# ML estimates for possibly hypothetical materials

- amorphous Si0.9P0.1O1.76N0.2 on monolayer WSe2: ML-r2SCAN with hybrid band edges (remark: a learned potential made the glass; this method failed a lab check) conduction band offset E_c(Si0.9P0.1O1.76N0.2) − E_c(WSe2) 2.19 eV
- GeRuO3 (010) in Pmn21: an ML model of the study of adsorption in HSE06 (starting from r2SCAN's structures) ΔE_H* (HSE06) -0.39 eV
- Sc (scandium) in Fd-3m, dilute V impurity: ML-r2SCAN meta-GGA solution energy relative to the elemental solute 0.68 eV
- Cu2CdGeSe3S in Cm, N on S's site: ML-r2SCAN with HSE06 band edges (remark: further charges may be stable) E(0/−) - E_VBM 0.07 eV
- C5H10N7NaO2 in P-1: ML-r2SCAN+rVV10 electron band mass 8.5 mₑ
- monolayer GaS on Rh(111): ML-r2SCAN+rVV10 unrelaxed work of adhesion 1.23 J m-2
- P21/m HfTe3(001) on P63/mmc AgAlO2(10-10): ML-r2SCAN+rVV10 with HSE06 band edges (remark: this method failed a lab check) Φ_Bn 1.49 eV
- 1L MoS2 covered by Hf0.1Si0.9O2: ML-r2SCAN with hybrid band edges (remark: a learned potential made the glass; this method failed a lab check) conduction band offset E_c(Si0.9Hf0.1O2) − E_c(MoS2) 3.13 eV
- NbRhFeZn in F-43m, (100) surface: ML-r2SCAN meta-GGA electron work function 4.05 eV
- Sn4Pd2La3 in C2/m: ML-r2SCAN meta-GGA intrinsic resistivity at 300 K 89 μΩ·cm
- AlCs3Te5C21 in R-3m: ML-r2SCAN+rVV10 E_f -0.13 eV/atom
- Na6LaPa2Ag6Se12 in P1: ML-r2SCAN+rVV10 electron band mass 12.2 mₑ
- TiHfNbOx glass (Ti:Hf:Nb = 77:18:5): ML-r2SCAN with HSE06's shift (remark: a learned potential made the glass; this method failed a lab check) predicted E_Tauc 4.06 eV
- CaBiOx glass (Ca:Bi = 83:17): ML-r2SCAN+rVV10 (remark: a learned potential made the glass) mass density ρ_m 4.25 g/cm^3
- Fe(110) on Mg-ended KMgF3(001) (cubic perovskite structure): ML-r2SCAN+rVV10 with HSE06 band edges Φ_Bn 4.21 eV
- amorphous Ge75S25 oxynitride with 40% N: ML-r2SCAN with HSE06's shift (remark: a learned potential made the glass; this method failed a lab check) predicted E_Tauc 3.61 eV